According to ML-HSE06, RbAgTa2Si4O14 (P21) has a predicted band gap of 5.2 eV. At the ML-r2SCAN+rVV10 with HSE06 band edges level, monolayer PbI2 on Pd(110) (remark: this method failed a lab check) shows an electron barrier of 0.9 eV. At the ML-r2SCAN+rVV10 level, cubic ZrMo2(100) deposited on monoclinic CuNbO3(110) (remark: this method failed a lab check) shows a work of separation of 3.5 J/m². At the ML-r2SCAN+U level, a neutral O vacancy (Vac_O) in GaVO4 (P-1, #2) (O-rich) shows a formation energy of 4.2 eV. At the ML-HSE06 level, a (10-11) slab of Ta10Ti6Zn5Si4O50 (R-3c, #167) (from the bulk band edges) shows an ionization energy of 8.7 eV. According to ML-r2SCAN+rVV10 with HSE06 band edges, a tetragonal AgYTe2(100)/monoclinic tantalum oxynitride (11-1) junction has a valence offset (film less substrate) of 2.3 eV. According to ML-r2SCAN+rVV10, Ge and Te on each other's sites in ZrGeTe (P4/nmm) (charge: 0) has an energy to exchange two nearby atoms of 2.6 eV. According to ML-r2SCAN+rVV10, a (10-14) slab of Ba2AsBr (R-3m, #166) has an ionization energy of 3.3 eV. At the ML-GW (G0W0@r2SCAN) level, Mg3Cr2F12 (P2_1/c, #14) shows a predicted band gap of 6.8 eV. At the ML-r2SCAN+rVV10 with HSE06 band edges level, Sn on In's site in Sr3In2P4 (Pnnm) (in the growth that favours it most) (remark: further charges may be stable) shows a formation energy with Fermi level in mid gap of 0.2 eV. According to ML-r2SCAN+rVV10, amorphous SiAlYOxNy (Si:Al:Y = 58:23:19, O:N = 86:14) (remark: a learned potential made the glass) has a density of 3.2 g/cm³. At the ML-PBEsol level, CaPd3B (Pm-3m) shows a predicted band gap of 0.0 eV. According to ML-r2SCAN, Ta3Ti8Mn16Co9 (I4/mmm, #139) has a shear modulus of 96 GPa. At the ML-r2SCAN level, amorphous Mg0.76Al0.2Ta0.04O1.16 (remark: a learned potential made the glass) shows a formation energy of -2.9 eV/atom. At the ML-r2SCAN level, a neutral In vacancy (V_In) in Tm2InTe (Cmcm, #63) (In-rich) shows a formation energy of 2.6 eV. At the ML-HSE06 level, a substitutional N impurity at the S site (N_S) in Mg4Se3S (Pmn2_1, #31) (remark: further charges may be stable) shows a transition level above valence band (0/-1) of 0.9 eV. At the ML-r2SCAN level, Na9Zn3Ga14O24 (C2/m, #12) shows a shear modulus of 53 GPa. At the ML-r2SCAN level, Cs3Ag3Bi2 (C2/m, #12) (temperature: 300) shows a mean lattice thermal conductivity with one isotope of each element at 300 K by the Boltzmann equation in r2SCAN of 0.32 W/(m K). According to ML-HSE06 + spin-orbit coupling, Ge/In0.6875Ga0.3125As0.1875P0.8125 on InAs(001) (remark: this method failed a lab check) has a hole barrier from the first layer into the second of 0.8 eV. According to ML-r2SCAN, Mg5Co5Bi2As3Rh5 (P-31m, #162) has a shear modulus of 53 GPa. At the ML-r2SCAN+rVV10 level, amorphous Hf0.56Si0.39Ba0.05O1.95 (remark: a learned potential made the glass) shows a Young's modulus of 98 GPa. According to ML-r2SCAN with HSE06 band edges, a substitutional Mg impurity at the La site (Mg_La) in LaVO4 (I4_1/amd, #141) (at the allowed chemical potentials that minimize its formation energy) (remark: further charges may be stable) has a formation energy with Fermi level in mid gap of 2.0 eV. At the ML-DD-RSH-CAM level, F on S's site in Pr2NdY9S18 (P1) (remark: further charges may be stable; 4f levels left out) shows a transition level above valence band (+1/0) of 2.6 eV. According to ML-r2SCAN, DyPd7Au4 (I4mm, #107) has a shear modulus of 43 GPa. At the ML-r2SCAN level, Nd2B (R-3m, #166) shows a shear modulus of 18 GPa. At the ML-r2SCAN level, Li14Cu7Bi2O17 (P-1, #2) shows an electron effective mass of 8 electron masses. At the ML-HSE06 level, Hg4ZnIn2Se8 (I-4m2, #119) shows a predicted band gap of 0.8 eV. According to ML-r2SCAN+U, MnSb2SiO6 (P-1, #2) has a predicted band gap of 2.7 eV. According to ML-r2SCAN, DyPdGa (Pnma) has a phonon-limited resistivity at 300 K of 43 μΩ cm. According to ML-r2SCANh, Ca3Hf2O7 (Pm, #6) has an electronic permittivity of 3.7. According to ML-HSE06 + spin-orbit coupling, InAlSb (In fraction 0.0625)/Al0.5Ga0.5P0.25Sb0.75, strained to In0.25Ga0.75Sb (001) (remark: this method failed a lab check) has a hole barrier from the first layer into the second of -0.2 eV. At the ML-r2SCAN+U level, Cu2MnO4 (P-1, #2) shows a bulk modulus of 144 GPa.